Rough figures, taken from calculations and perturbed at random.

For a carbon–gallium defect pair (CAs–GaAs) in zinc-blende GaAs (F$\bar{4}$3m), the binding energy (positive if they attract) (C_As(-1) + Ga_As(-1) → C_As–Ga_As(-2)) expected from approximate HSE06 is 0.1 eV.
With exchange and correlation described by approximate PBE0, the binding energy (positive if they attract) (Mg_B(0) + v_N(+1) → Mg_B–v_N(+1)) for a magnesium–vacancy defect pair (MgB–VN) in hexagonal BN is 3.55 eV.
The table lists the approximate HSE06 binding energy (positive if they attract) (Fermi level at the valence band's top) for a carbon–vacancy defect pair (CN–VO) in Si$_2$N$_2$O (Cmc2$_1$) as about 0.15 eV.
The binding energy (positive if they attract) (B_Si(-1) + v_Si(0) → B_Si–v_Si(-1)) obtained with approximate HSE06 for the boron–vacancy pair (BSi–VSi) in Si-I is 0.28 eV.
Note that the approximate HSE06 binding energy (positive if they attract) (Fermi level at the valence band's top) for a vacancy–hydrogen defect pair (v$_\text{C}$–H$_\text{i}$) in diamond (C) is 3.86 eV.
If you need the binding energy (positive if they attract) (Al_Sc(0) + H_i(-1) → Al_Sc–H_i(-1)) for an aluminum–hydrogen defect pair (Al$_\text{Sc}$–H$_\text{i}$) in cubic Sc$_2$O$_3$ (remark: Al_Sc–H_i(-1) is lower with its parts further apart), approximate r2SCAN gives about 0.0 eV.
Approximate HSE06 predicts the binding energy (positive if they attract) (Fermi level at mid-gap) for an indium–platinum defect pair (InSi–PtSi) in diamond cubic Si to be about 1.10 eV.
Density functional theory with approximate r2SCAN puts the binding energy (positive if they attract) (Zn_Al(0) + v_N(+2) → Zn_Al–v_N(+2)) for a zinc–vacancy defect pair (ZnAl–VN) in 2H-AlN at 2.4 eV.
The value we adopt for the approximate r2SCAN binding energy (positive if they attract) (Mg_Hf(+1) + Zr_Hf(0) → Mg_Hf–Zr_Hf(+1)) of a magnesium–zirconium defect pair (MgHf–ZrHf) in HfO$_2$ (Pca2$_1$) (remark: the host may rearrange around Mg_Hf–Zr_Hf(+1); the host may rearrange around Mg_Hf(+1)) is about 0.59 eV.
If you need the binding energy (positive if they attract) (C_O(+2) + Hf_In(+1) + e⁻ → C_O–Hf_In(+2)) for a carbon–hafnium defect pair (CO–HfIn) in bixbyite In$_2$O$_3$ (remark: C_O–Hf_In(+2) has rearranged away from the named sites), approximate HSE06 gives -0.72 eV.
Turning to Al on Hf's site next to W on Hf's site in HfZrO4 (Pc, an ordered alloy) (remark: some electrons of Al_Hf–W_Hf(-4) may be the host's own; Al_Hf–W_Hf(-4) may not be converged; some electrons of W_Hf(-3) may be the host's own), the approximate PBE0 binding energy (positive if they attract) (Al_Hf(-1) + W_Hf(-3) → Al_Hf–W_Hf(-4)) amounts to 0.0 eV.
The value we adopt for the approximate r2SCAN binding energy (positive if they attract) (Ti_Al(+1) + Zn_Al(0) → Ti_Al–Zn_Al(+1)) of Ti on Al's site next to Zn on Al's site in wurtzite AlN (P63mc) is about 0.34 eV.
Evaluating the binding energy (positive if they attract) (C_O(+4) + Ta_Hf(+1) → C_O–Ta_Hf(+5)) for a carbon–tantalum defect pair (CO–TaHf) in monoclinic HfO$_2$ (P2$_1$/c) (remark: the host may rearrange around C_O–Ta_Hf(+5); C_O–Ta_Hf(+5) may not be converged) with approximate r2SCAN gives about -0.7 eV.
The entry for Al on In's site next to W on In's site in bixbyite In2O3 (Ia-3) records the approximate HSE06 binding energy (positive if they attract) (Al_In(0) + W_In(+3) → Al_In–W_In(+3)) as about 0.32 eV.
